crystal	symmetry	theory	cohesive energy (E_coh) [eV per atom]
ZnNiH	#2	ML-r²SCAN+rVV10	3.04
Pd5Pa2Se2	#12	ML-r2SCAN meta-GGA	5.07
Na2CuF5	#14	ML-r²SCAN+rVV10	3.72
NaMnWO6	#149	ML-r2SCAN meta-GGA	5.19
Ca3ZrSi2Rh2S4	#164	ML-r2SCAN meta-GGA	5.17
Ba2Sn7Ge	P-4m2	ML-r2SCAN meta-GGA	3.37
NaCuAl2Te4	#82	ML-r2SCAN meta-GGA	3.22
MnTa3Se8	#160	ML-r²SCAN+rVV10	5.03
HfRhCo2B2	#191	ML-r2SCAN meta-GGA	6.11
K2HgTe2	#115	ML-r²SCAN+rVV10	2.39
Mg3Ti5Zn2SiOs	#166	ML-r2SCAN meta-GGA	3.96
Ac4BeTe3	Cmmm	ML-r²SCAN+rVV10	4.62
Ba2ZnCo2NiAg6	#69	ML-r2SCAN meta-GGA	3.03
HgTaSeO6	C2/c	ML-r2SCAN meta-GGA	4.58
InGa2Tl2Sb5	#26	ML-r²SCAN+rVV10	2.78
Co47Sn23BH	#6	ML-r2SCAN meta-GGA	4.12
Rh6Na2Ge	#189	ML-r2SCAN meta-GGA	4.34
Na21FeCu3Sb7S8	#9	ML-r²SCAN+rVV10	2.96
FrNi4B2	#166	ML-r2SCAN meta-GGA	4.64
BaNi4Ir2Pt3	C2/m	ML-r2SCAN meta-GGA	5.37
CaZnVO4F	#15	ML-r2SCAN meta-GGA	5.33
HfBa11Zn	#65	ML-r2SCAN meta-GGA	2.22
Sc2Ta7FeNi6Pd6	#164	ML-r2SCAN meta-GGA	5.87
Ge2PtC3	#221	ML-r2SCAN meta-GGA	5.22
Y2SrCo9	R-3m	ML-r2SCAN meta-GGA	4.33
Fe3Ga3Sn2	P-1	ML-r2SCAN meta-GGA	3.54
Nb2NiBe3	R-3m	ML-r2SCAN meta-GGA	5.06
ordered Zr0.5Ti1.5Sc2Tl2C3	#164	ML-r2SCAN meta-GGA	5.69
Ca3Zn3Al	#185	ML-r2SCAN meta-GGA	2.33
ScCoBi	P63mc	ML-r2SCAN meta-GGA	3.99
Na2MgGeTe3Se	Pna21	ML-r2SCAN meta-GGA	2.92
Pr2MnBBi	#123	ML-r²SCAN+rVV10	4.74